Estimated by a model fitted to DFT

α-W(110) deposited on orthorhombic FeAl₃Si₂(110)
functional: ML-predicted r2SCAN+rVV10
work of separation W_sep: 4.1 J/m^2

Pb(111) on NbO(110) (niobium monoxide structure)
functional: ML-predicted r2SCAN+rVV10
remark: this method has passed no lab check, and failed one on pairs that react
work of separation W_sep: 1.8 J/m^2

Pnnm CuSe2(001) on P63/mmc BN(0001)
functional: ML-predicted r2SCAN+rVV10
remark: this method failed a lab check: work of separation
work of separation W_sep: 0.3 J/m^2

hexagonal WN(10-10) deposited on TiSi₂(021) (Cmcm)
functional: ML-predicted r2SCAN+rVV10
work of separation W_sep: 1.4 J/m^2

tetragonal FePt(001) deposited on monoclinic AlNbO₄(001)
functional: ML-predicted r2SCAN+rVV10
remark: this method failed a lab check: work of separation
work of separation W_sep: 2 J/m^2

tetragonal YSi₂(001) deposited on rhombohedral PdCoO₂(01-15)
functional: ML-predicted r2SCAN+rVV10
work of separation W_sep: 3.4 J/m^2

orthorhombic FeB(001) deposited on tetragonal Si₃Ge(210) [diamond structure (310)]
functional: ML-predicted r2SCAN+rVV10
remark: this method failed a lab check: work of separation
work of separation W_sep: 2.7 J/m^2

Pnma Ca2SiO4(100) on I-42m Cu2ZnGeS4(001)
functional: ML-predicted r2SCAN+rVV10
work of separation W_sep: 0.7 J/m^2